| formula | symmetry | system | method | remark | result |
|---|---|---|---|---|---|
| rubidium vanadium selenide (Rb₂VSe₃) | Fmmm | nitrogen-on-selenium substitution, in the growth that favours it most | ML-r²SCAN+rVV10 with HSE06 band edges | further charges may be stable | formation energy ΔEf with the Fermi level at the center of the bandgap 2.26 eV |
| intermetallic Sr₃Cd₄Sn₄ | Immm | - | ML-DFT-r2SCAN | - | K0 43.6 GPa |
| cesium sodium mercury fluoride (Cs₃NaHg₂F₉) | P-3m1 | (0001) surface plane | ML-r²SCAN+D4 | - | surface energy σ 0.38 J/m² |
| sodium lanthanum bismuth selenide (Na₂LaBiSe₄) | P2/m | - | ML-r²SCAN+rVV10 | - | K0 40.6 GPa |
| Er₂Pt/c-BN (110) | - | - | ML-r²SCAN with HSE06 band edges | this method failed a lab check; 4f levels left out | n-type Schottky barrier height 2.80 eV |
| iron yttrium fluoride (FeYF₆) | R-3 | - | ML-r²SCAN+U and HSE06 | - | static dielectric constant κ 7.2 |
| intermetallic Mg₃CuIn | C2/m | - | ML-DFT-r2SCAN | - | K0 50.9 GPa |
| AlₓGa₁₋ₓSb (x = 0.5625)/In₀.₁₈₇₅Al₀.₈₁₂₅As₀.₅Sb₀.₅ heterostructure (substrate: GaSb(001)) | - | - | ML-HSE06 + SOC | this method failed a lab check | conduction band lineup (second layer measured from the first layer) -0.19 eV |